# Values estimated by a neural network for real and hypothetical materials (not simulated directly)

When an orthorhombic Ge2 Po1 S4(010) slab [Cmcm] is calculated with ML-r2SCAN, the E_vac − E_F is 5.10 eV.